Surrogate-model predictions

| compound | space group | system | functional | result |
|---|---|---|---|---|
| θ-Al₂O₃ | - | carbon-yttrium pair (C_O–Y_Al) | ML-estimated HSE06 | binding energy of the complex ((C_O-Y_Al)′ formed from C_O′ + Y_Al×, isolated defects minus complex) 0 eV |
| alpha-quartz SiO₂ | - | bromine-cadmium pair (Br_O–Cd_Si) | estimated HSE06 | binding energy of the complex (EF = Ev + Eg/2, isolated defects minus complex) 3.28 eV |
| CuAu-type In₀.₅Ga₀.₅As | - | hafnium-sulfur pair (Hf_Ga–S_As), an ordered alloy | ML-estimated HSE06 | binding energy of the complex (n-type limit, EF = Ec, isolated defects minus complex) -0.02 eV |
| rock-salt MgO | - | calcium-gallium pair (Ca_Mg–Ga_O) | ML-predicted HSE06 | binding energy of the complex ((Ca_Mg-Ga_O)′ formed from Ca_Mg× + Ga_O′, isolated defects minus complex) 0.09 eV |
| 3C-GaP | - | strontium-strontium pair (Sr_Ga–Sr_Ga) | estimated HSE06 | binding energy of the complex ((Sr_Ga-Sr_Ga)′ formed from Sr_Ga′ + Sr_Ga×, isolated defects minus complex) 0.22 eV |
| C-type Sc₂O₃ | - | gallium-sulfur pair (Ga_Sc–S_O) | ML-predicted HSE06 | binding energy of the complex (n-type limit, EF = Ec, isolated defects minus complex) 0.91 eV |
| baddeleyite-type HfO₂ | - | silver-niobium pair (Ag_Hf–Nb_Hf) | surrogate HSE06 | binding energy of the complex ((Ag_Hf-Nb_Hf)• formed from Ag_Hf× + Nb_Hf•, isolated defects minus complex) 0.23 eV |
| bixbyite In2O3 | Ia-3 | Ti on In's site next to interstitial In | ML-predicted HSE06 | binding energy of the complex (neutral defects, isolated defects minus complex) 0.18 eV |
| h-BN | #194 | silicon-beryllium pair (Si_B–Beᵢ) | ML-predicted HSE06 | binding energy of the complex (p-type limit, EF = Ev, isolated defects minus complex) -1.47 eV |
| monoclinic ZrO₂ | - | magnesium-lithium pair (Mg_Zr–Liᵢ) | ML-estimated HSE06 | binding energy of the complex ((Mg_Zr-Liᵢ)′ formed from Mg_Zr′′ + Liᵢ•, isolated defects minus complex) 1.08 eV |
| hexagonal GeO₂ | - | silver-lutetium pair (Ag_Ge–Lu_Ge) | ML-estimated HSE06 | binding energy of the complex (n-type limit, EF = Ec, isolated defects minus complex) -1.52 eV |
| zinc-blende Si₀.₅Ge₀.₅ | #216 | boron-bromine pair (B_Ge–Br_Ge), an ordered alloy | ML-HSE06 | binding energy of the complex (n-type limit, EF = Ec, isolated defects minus complex) 0.19 eV |